Rough figures, taken from calculations and perturbed at random.

Method: approximate r2SCAN; property: E<sub>m</sub> along [0 0 1]; structure: iron hopping between interstitial positions in zirconium orthosilicate (ZrSiO<sub>4</sub>) (I4<sub>1</sub>/amd, no. 141, zircon-type, 3+ charge state, unpaired electrons: 5); value: 0.46 eV.
The approximate r2SCAN value of the migration barrier for 3D diffusion for nickel hopping between interstitial positions in scandium(III) oxide (Sc<sub>2</sub>O<sub>3</sub>) (Ia-3, no. 206, bixbyite, 2+ charge state, unpaired electrons: 2) is 1.63 eV.
Here the 2D migration barrier in the (0 0 1) plane for arsenic hopping between interstitial positions in tungsten diselenide (WSe<sub>2</sub>) (P6<sub>3</sub>/mmc, no. 194, bulk 2H, 1+ charge state, unpaired electrons: 2) (remark: r2SCAN's barrier changed by -0.17 eV from the smaller supercell to the larger, so it may not be converged in the cell's size) is given by approximate HSE06 as about 0.5 eV.
With approximate r2SCAN, the migration barrier for 3D diffusion for carbon hopping between interstitial positions in tantalum metal (Ta) (Im-3m, no. 229, bcc) is 1.70 eV.
According to approximate HSE06, the migration barrier for 3D diffusion for diffusion of the N<sub>As</sub>-V<sub>As</sub> complex in aluminum arsenide (AlAs) (1- charge state) equals about 2.0 eV.
The approximate r2SCAN value of the migration barrier for 3D diffusion for diffusion of the F<sub>O</sub>-V<sub>O</sub> complex in indium sesquioxide (In<sub>2</sub>O<sub>3</sub>) (Ia-3, no. 206, bixbyite, 1+ charge state) (remark: r2SCAN's barrier changed by -0.48 eV from the smaller supercell to the larger, so it may not be converged in the cell's size; The final single points moved r2SCAN's barrier by +0.17 eV, so it depends on the k-points, or on which electronic state a run finds; At the lowest form or the saddle a carrier is only weakly bound, and spreads over much of the supercell) is about 1.4 eV.
We consider platinum hopping between interstitial positions in magnesia (MgO) (neutral charge state), for which the approximate r2SCAN migration barrier for 3D diffusion is about 0.8 eV.
The approximate HSE06 result for the migration barrier for 3D diffusion of helium hopping between interstitial positions in cadmium telluride (CdTe) (neutral charge state) is about 0.36 eV.
We report the approximate HSE06 migration barrier for 3D diffusion for gallium hopping between interstitial positions in magnesia (MgO) (1+ charge state) as 1.3 eV.
For the migration barrier for 3D diffusion for silver hopping between interstitial positions in aluminum arsenide (AlAs) (1+ charge state), the approximate r2SCAN value is 0.27 eV.
The approximate r2SCAN functional places the migration barrier for 3D diffusion for copper hopping between interstitial positions in zinc telluride (ZnTe) (1+ charge state) at about 0.23 eV.
We report the approximate HSE06 E<sub>m</sub> along [0 0 1] for vanadium hopping between interstitial positions in germanium oxide (GeO<sub>2</sub>) (P4<sub>2</sub>/mnm, no. 136, rutile, 2+ charge state, unpaired electrons: 3) as about 1.23 eV.
Property: migration barrier for 3D diffusion; system: sulfur hopping between interstitial positions in aluminum arsenide (AlAs) (2- charge state); approximate HSE06 value: 1.21 eV.
